ML-r²SCAN+rVV10 with HSE06 band edges predicts that PtS (101) with a Dy2O3 (110) overlayer (remark: 4f levels left out) has a valence-band offset (film minus the substrate) of -2.00 eV. ML-r²SCAN with HSE06 band edges predicts that a Zn_Ga center in orthorhombic AlGaN2 (Pmc2_1) (remark: further charges may be stable) has an acceptor ionization energy (0/-1) of 0.90 eV. ML-r²SCAN with HSE06's shift predicts that amorphous Hf68Al21Ti11 oxide (remark: a learned potential made the glass; this method failed a lab check) has a predicted optical band gap (Tauc) of 4.35 eV. ML-r²SCAN gives tetragonal HgSr2P2(001) surface (I4/mmm) a surface energy of 0.52 J/m². ML-r²SCAN+rVV10 with HSE06 band edges gives Cmcm ScGe(111) on Pa-3 ZnSe2(100) (remark: this method failed a lab check) an n-type SBH of 1.15 eV. ML-r²SCAN+rVV10 predicts that the Ru (10-11)/monolayer GaS junction has a work per unit area to rigidly separate the interface of 1.32 J/m². ML-r²SCAN+U predicts that a Vac_V× center in monoclinic TaVO5 (C2/c) (V-rich conditions) has a formation energy E_f of 12.27 eV. ML-r²SCAN gives the (10-10) surface of Y5Ag3 (P63/mcm) a surface energy of 1.06 J/m². ML-r²SCAN+rVV10 with HSE06 band edges predicts that the AuSn4 (001)/Ca3SnO (100) contact (remark: this method failed a lab check) has an n-type SBH of 0.79 eV. ML-r²SCAN predicts that triclinic ThCu2Pb2S5(1-12) surface (P-1) has an ionization potential (IP) of 4.84 eV. ML-r²SCAN+rVV10 predicts that the (001) surface of Fe3ReAs2S2O9 (P4/nmm) (from the bulk band edges) has an ionization potential (IP) of 5.45 eV. ML-r²SCAN predicts that trigonal Sn2Pd3RhLa2 (P3m1) has an electrical resistivity at 300 K of 28.7 micro-ohm cm. ML-r²SCAN+rVV10 predicts that amorphous Co65Si35 oxynitride with 35% N (remark: a learned potential made the glass) has a density of 4.29 g/cm³. ML-r²SCAN predicts that monoclinic InAu4Zn (C2/m) has a plasma frequency of 7.69 eV. ML-GGA-PBEsol gives hexagonal Sn3Zr5(0001) surface (P6_3/mcm) a vacuum work function of 3.41 eV. ML-r²SCAN+rVV10 with HSE06 band edges gives B on Sb's site in MgGeSb2 (I-42d) (in the growth that favours it most) (remark: further charges may be stable) a defect formation energy with EF halfway between the VBM and CBM of 2.62 eV. ML-r²SCAN+rVV10 gives amorphous B39Ti32Nb29 oxide (remark: a learned potential made the glass) a density of 3.47 g/cm³. ML-HSE06 with spin–orbit coupling predicts that the interface of AlP with InAlAs (In content 31.25%) grown on InP(001) (remark: this method failed a lab check) has a valence-band offset (first layer minus the second layer) of -0.31 eV. ML-r²SCAN predicts that cubic CrMo(111) surface (Pm-3m) has a ΔE_ads(NH3) at the r²SCAN level of -1.11 eV. ML-HSE predicts that an Au_Zn center in defect chalcopyrite In2ZnTe4 (remark: further charges may be stable) has an acceptor ionization energy (0/-1) of 0.38 eV. ML-r²SCAN predicts that trigonal Hg3KSe2 (P-3m1) has a high-frequency dielectric constant ε∞ (r2SCAN) of 7.72. ML-r²SCAN+U gives a neutral Sr vacancy in Sr2Al3O8 (P-1) (Sr-rich) a formation energy E_f of 9.48 eV. ML-r²SCAN with HSE06 band edges gives the CrP2/AlGaN2 (000-1) contact (remark: this method failed a lab check) an n-type SBH of 1.46 eV. ML-HSE06 with spin–orbit coupling gives the interface of GaPSb (Sb content 37.5%) with ZnMgSe (Zn content 75%) grown on GaAs(110) (remark: this method failed a lab check) a conduction-band offset (second layer minus the first layer) of -0.16 eV. ML-r²SCAN and HSE06 gives hexagonal perovskite Ru2DyBa3O9 a high-frequency dielectric constant of 5.45. ML-r²SCAN+rVV10 with HSE06 band edges predicts that R-3c NdAlO3(10-14) on R-3m Bi2Te2Se(0001) (remark: 4f levels left out) has a valence-band offset (film minus the substrate) of -2.35 eV. ML-r²SCAN gives Ta2Os4WCN4 (Amm2) a modulus of rigidity (G) of 223 GPa. ML-r²SCAN gives a-Co61B12P27 (at.%) (remark: a learned potential made the glass) an energy of formation ΔEf of -0.20 eV per atom. ML-HSE predicts that a V_La center in monoclinic NbLaSr2O6 (Pc) (remark: further charges may be stable) has a transition level ε(+1/0) measured from the VBM of 1.50 eV. ML-GGA-PBEsol predicts that tetragonal HfNb2In8B4W2C5 (P4_2/mmc) has a B0 of 134 GPa. ML-r²SCAN gives monoclinic HgAs2S4 (P2_1/c) (T/K = 300) a lattice contribution to thermal conductivity in the isotopically pure limit of 0.88 W/(m K). ML-r²SCAN with HSE06 band edges predicts that a Si_Ga center in monoclinic GaZnCuSe3 (Cm) (remark: further charges may be stable) has a transition level ε(+1/0) measured from the VBM of 1.20 eV.